Estimates, from a fitted model

# ML-estimated high-frequency dielectric constant; ML-estimated melting temperature [kelvin]; ML-estimated energy of formation [eV per atom]; ML-estimated modulus of rigidity [GPa]
As3Os is 16.9 1590 -0.33 97
Al0.64In0.13Ga0.23As0.3P0.7 is 8.2 1683 -0.59 44.0
orthorhombic Ba0.12Cs0.88Fe2Se3 [Cmcm] is 6.5 1139 -0.79 10.6
monoclinic Be(SbSe2)2 [C2/m] is 11.0 868 -0.42 12.9
InTmTeSe2 is 7.2 1289 -1.2 16.0
Li2CaS2 is 4.20 1723 -1.9 36.1
hexagonal In0.16Al0.84N [P6_3mc] is 4.45 2348 -1.4 110
Al0.12Ga0.38In0.48B0.02P is 9.0 1307 -0.43 41.6
GeTe0.9S0.1 is 35.1 839 -0.22 20.0
HoV5O14 is 4.43 1270 -2.6 29.8
monoclinic Mn0.7P2Ni1.3S6 [C2/m] is 6.9 1036 -0.53 19.8